Formula & Space group & Functional & Result \\
\hline
orthorhombic ordered In$_{0.5}$Ga$_{0.5}$PS$_{4}$ & P222 & ML-r²SCAN and r²SCAN+rVV10 & high-frequency dielectric constant ε$_{∞}$ 4.12 \\
orthorhombic Y$_{2}$SP$_{4}$O$_{15}$ & P2$_{1}$2$_{1}$2 & ML-hybrid DFT (HSE06) & high-frequency dielectric constant ε$_{∞}$ 2.45 \\
monoclinic C$_{4}$H$_{7}$N$_{3}$O$_{2}$ & P2$_{1}$/c & ML-r²SCAN+U and HSE06 & high-frequency dielectric constant ε$_{∞}$ 2.64 \\
SnSb12O20 & I23 & ML-r²SCANh & high-frequency dielectric constant ε$_{∞}$ 5.15 \\
orthorhombic C$_{5}$H$_{5}$Br$_{2}$N & Pca2$_{1}$ & ML-DFT (r2SCAN) & high-frequency dielectric constant ε$_{∞}$ 3.17 \\
trigonal ordered Ra$_{2}$PtHf$_{2.5}$Ti$_{0.5}$O$_{9}$ & P$\bar{3}$m1 & ML-DFT (r2SCAN) & ε$_{elec}$ from r2SCAN 5.44 \\
orthorhombic WGeSe$_{4}$ & Cmm2 & ML-hybrid DFT (HSE06) & high-frequency dielectric constant ε$_{∞}$ 9.6 \\
In4Ba3Sn(PO4)4 & Pm & ML-HSE06, on the structure from r²SCAN+U & high-frequency dielectric constant ε$_{∞}$ 3.67 \\